Machine-learning estimates, not calculations

Compound	Space group	Case	Functional	Remark	Result
rhombohedral LaAlO3	-	Ca on La's site next to Hf on La's site	ML-predicted HSE06	-	binding energy (positive if they attract) (Fermi level at the valence band's top) 0.15 eV
hafnon, HfSiO4	-	interstitial C next to interstitial Fe	ML-HSE06	-	binding energy at E_F = the conduction band's bottom 0.01 eV
wurtzite GaN	-	La_Ga-Si_Ga pair	ML-estimated HSE06	-	binding energy of the neutral pair 0.21 eV
tetragonal SrTiO3	-	N at an interstitial site next to an interstitial H atom	ML-predicted HSE06	-	equilibrium binding energy at mid-gap 0.19 eV
wurtzite AlN	-	nearest-neighbour pair of Mg occupying one Al site and Sr on the Al sublattice	ML-predicted HSE06	-	binding energy (positive if they attract) (between neutral defects) 0.82 eV
monoclinic ZrO2	P21/c	Sc on Zr's site next to interstitial Ni	ML-HSE06	shallow levels aren't counted	E(0/-1) − E_VBM 3.45 eV
zinc-blende ZnS	F-43m	first-neighbour pair formed by an extra Cr atom between lattice sites and the H_i defect	ML-predicted HSE06	-	fixed-charge binding energy for Cr_i(+1) + H_i(+1) → Cr_i–H_i(+2) -0.16 eV
wurtzite ZnO	P63mc	Hf on Zn's site next to a vacancy of O	ML-HSE06	shallow levels aren't counted	E(+4/+2) − E_VBM 0.87 eV
cubic diamond (carbon)	-	tin at a substitutional site adjacent to a vanadium interstitial	ML-estimated HSE	-	E_bind (isolated defects minus complex) for (Sn(C)–vanadium(i))⁺ formed from Sn(C)⁰ + vanadium(i)⁺ 1.06 eV
monoclinic HfO2	P21/c	C on O's site next to interstitial Be	ML-predicted HSE06	shallow levels aren't counted	position of the +8/+6 level above the VBM 1.58 eV
zinc-blende SiGe	F-43m	first-neighbour pair formed by the Sn-on-Ge substitution and the Cu_i defect, an ordered alloy	ML-HSE06	-	fixed-charge binding energy (q = +1) 0.11 eV
bulk hexagonal BN	-	1NN complex of the Al_B substitutional defect with one Cr atom in an interstitial position	ML-estimated HSE06	shallow levels aren't counted	position of the +1/0 level above the VBM 2.83 eV
rock-salt MgO	-	complex of boron in place of one magnesium atom and an Y_Mg substitution	estimated HSE06	-	energy released by the reaction B_Mg(+1) + Y_Mg(+1) → B_Mg–Y_Mg(+2) 0.07 eV
silicon	-	extra F atom between lattice sites and an interstitial Si atom on neighbouring sites	ML-estimated HSE06	shallow levels aren't counted	(+1/-1) level measured from the valence band maximum 0.96 eV
ceria (CeO2)	Fm-3m	Cr interstitial defect next to a vanadium interstitial defect	ML-predicted HSE06	shallow levels aren't counted	transition level above valence band (+1/0) 3.07 eV
Al2O3	R-3c	As_O-V_O pair, q = -1, corundum	ML-estimated r2SCAN	-	diffusion barrier 4.67 eV
zircon, ZrSiO4	-	nearest-neighbor pair of a Nb atom occupying a Zr site and a Li atom occupying a Zr site	ML-estimated HSE06	shallow levels aren't counted	ε(0/-2) referenced to the valence band edge 1.36 eV
alpha-quartz GeO2	P3121	F_O-Co_i pair	ML-estimated HSE06	-	pair binding energy at total charge +2 -0.56 eV
orthorhombic YF3	-	Ta_int in charge state +2	ML-HSE06	-	hopping barrier for long-range diffusion 1.83 eV
HfZrO4	Pc	1NN complex of substitutional As on the Hf site with substitutional Mg on the Zr site, an ordered alloy	ML-estimated HSE06	-	binding energy (positive if they attract) (between neutral defects) 3.19 eV
zinc-blende BAs	-	nearest-neighbor pair of Si substituting for As and P in place of one B atom	ML-predicted HSE06	-	pair binding energy at total charge +1 1.43 eV
zinc-blende InP	F-43m	Ta_In substitution beside calcium substituting for indium	estimated HSE06	shallow levels aren't counted	CBM-referenced depth of ε(+1/0) 0.09 eV
2H-WSe2	P63/mmc	Ga_W-Zn_W pair	surrogate HSE06	shallow levels aren't counted	(-1/-2) level measured from the valence band maximum 0.66 eV
cubic Y2O3	Ia-3	Y on O's site next to interstitial vanadium (V, which isn't a vacancy)	surrogate HSE	-	binding energy (isolated defects minus complex) for (Y_O–vanadium_i)^-2 from Y_O^-1 + vanadium_i^-1 1.03 eV
zinc-blende GaP	-	La_Ga-Cl_i pair	surrogate HSE06	-	Fermi-level-dependent binding energy at mid-gap 0.39 eV
cuprite (Cu2O)	-	nearest-neighbour pair of a single H interstitial and an interstitial K atom	ML-estimated HSE06	-	binding energy for E_F pinned at mid-gap 0.33 eV
α-quartz SiO2	-	one Sr atom in place of a host Si atom and S on the O sublattice on neighbouring sites	ML-HSE06	-	binding energy for S_O(0) + Sr_Si(-2) → S_O–Sr_Si(-2) 0.79 eV
β-Ga2O3	-	first-neighbour pair formed by the In-on-Ga substitution and B at a site normally held by Ga	estimated HSE06	shallow levels aren't counted	ε(+1/0) referenced to the valence band edge 0.59 eV
beta-SiC	-	complex of a missing Si atom and an extra, interstitial Cu atom	ML-estimated HSE06	shallow levels aren't counted	+1/0 thermodynamic level (from VBM) 0.28 eV
bulk 2H-MoS2	-	Re on Mo's site next to Re on Mo's site	ML-HSE06	-	equilibrium binding energy at mid-gap -0.26 eV
rutile SnO2	-	substitutional Ca on the Sn site and the Si_Sn substitutional defect on neighbouring sites	ML-HSE06	shallow levels aren't counted	-1/-2 thermodynamic level (from VBM) 1.64 eV
rutile TiO2	P42/mnm	nearest-neighbor pair of a Ni atom at an interstitial site and substitutional Al on the Ti sublattice	estimated HSE06	shallow levels aren't counted	+1/0 thermodynamic level below the CBM 1.56 eV